Estimated by a model fitted to DFT

Task: estimate the ML-HSE06 result for a defect pair of antimony substituting for gallium and tin substituting for gallium in zinc-blende gallium(III) arsenide.
Answer: binding energy E_b for neutral defects (positive = bound) -0.35 eV

Q: What does ML-HSE06 give for Ga on Al's site next to Si on N's site in wurtzite AlN in P63mc?
A: The binding energy E_b for Ga_Al^× + Si_N^••••• → (Ga_Al–Si_N)^••••• (positive = bound) is 0.94 eV.

Task: estimate the ML-predicted HSE06 result for a defect pair of a substitutional antimony atom and a single vacancy in diamond (carbon).
Answer: binding energy E_b for Sb_C^• + V_C′′ → (Sb_C–V_C)′ (positive = bound) 11.6 eV

Q: What does ML-predicted HSE06 give for a defect pair of germanium substituting for gallium and niobium substituting for gallium in monoclinic gallia?
A: The binding energy E_b for Ge_Ga^• + Nb_Ga^× → (Ge_Ga–Nb_Ga)^• (positive = bound) is 0.03 eV.

Q: What does ML-predicted HSE06 give for a defect pair of chlorine substituting for oxygen and phosphorus substituting for magnesium in rock-salt magnesia?
A: The binding energy E_b for Cl_O^• + P_Mg^• → (Cl_O–P_Mg)^•• (positive = bound) is 0.24 eV.

Q: What does surrogate HSE06 give for Ag on Ti's site next to Na on Sr's site in tetragonal SrTiO3 in I4/mcm?
A: The binding energy E_b for neutral defects (positive = bound) is 0.38 eV.

Q: What does ML-estimated HSE06 give for a defect pair of arsenic substituting for nitrogen and beryllium substituting for boron in c-boron nitride?
A: The binding energy E_b for As_N^•• + Be_B′ + 2 h⁺ → (As_N–Be_B)^••• (positive = bound) is 2.44 eV.

Q: What does ML-predicted HSE06 give for a defect pair of cadmium substituting for tin and sodium substituting for tin in alpha-stannous oxide?
A: The binding energy E_b for E_F = E_v + E_g/2 (positive = bound) is 0.09 eV.

Q: What does ML-estimated HSE06 give for a defect pair of zinc substituting for gallium and oxygen at an interstitial site in wurtzite gallium(III) nitride in P6_3mc, hexagonal?
A: The binding energy E_b for neutral defects (positive = bound) is 1.07 eV.

Task: estimate the estimated HSE06 result for a defect pair of nitrogen substituting for oxygen and nickel substituting for aluminum in corundum (aluminium oxide).
Answer: binding energy E_b for E_F = E_v + E_g/2 (positive = bound) -0.28 eV

Task: estimate the surrogate HSE06 result for a defect pair of silver substituting for hafnium and germanium substituting for silicon in tetragonal hafnium orthosilicate in I4_1/amd, tetragonal.
Answer: binding energy E_b for n-type limit, E_F = E_c (positive = bound) -1.42 eV

Q: What does ML-predicted HSE06 give for Al on Si's site next to interstitial C in alpha-quartz SiO2 in P3221?
A: The binding energy E_b for Al_Si′ + C_i^× → (Al_Si–C_i)′ (positive = bound) is 0.4 eV.

Q: What does ML-HSE06 give for a defect pair of boron substituting for zirconium and beryllium substituting for zirconium in monoclinic zirconium oxide?
A: The binding energy E_b for n-type limit, E_F = E_c (positive = bound) is 0.03 eV.

Q: What does ML-estimated HSE06 give for a defect pair of a substitutional hafnium atom and copper at an interstitial site in diamond-cubic germanium?
A: The binding energy E_b for Hf_Ge^× + Cu_i^• → (Hf_Ge–Cu_i)^• (positive = bound) is 0.2 eV.

Q: What does ML-HSE06 give for a defect pair of lithium substituting for gallium and nitrogen substituting for antimony in zinc-blende gallium(III) antimonide in F-43m, cubic?
A: The binding energy E_b for neutral defects (positive = bound) is 0.71 eV.

Task: estimate the ML-HSE06 result for a defect pair of chlorine substituting for carbon and selenium substituting for carbon in 4H-carborundum.
Answer: binding energy E_b for neutral defects (positive = bound) 0.59 eV